Estimates from a network trained on simulations for real and hypothetical materials

ML-r2SCAN+D3 run on amorphous As25Ga7Te68 (remark: a learned potential made the glass) finished: formation energy = 0.05 eV per atom
ML-DFT-r2SCAN run on orthorhombic AgRuTi (Ima2, No. 46), neutral Ti vacancy defect, Ti-rich finished: formation enthalpy = 3.01 eV
ML-r2SCAN+rVV10 run on (112)-oriented orthorhombic PtSc3C surface (Cmcm, No. 63) finished: WF = 3.43 eV
ML-DFT-PBEsol run on orthorhombic MnYSb3 (Pbcm, No. 57) finished: shear modulus G = 42.6 GPa
ML-r2SCAN+rVV10 run on monoclinic BeLiRbSe2 (Cc, No. 9) finished: hole effective mass m_p* = 1.21 m0
ML-DFT-r2SCAN run on (101)-oriented orthorhombic PtScB surface (Pnma, No. 62) finished: E_ads(O) from r2SCAN = -2.30 eV
ML-DFT-r2SCAN run on triclinic La3Si5O12F5 (P1, No. 1) finished: heat of formation = -3.48 eV per atom
ML-HSE06+SOC run on GaAs/MgSSe (50% Se) heterojunction on a (001) GaP substrate (remark: this method failed a lab check) finished: E_v(GaAs) - E_v(MgS0.5Se0.5) = 2.08 eV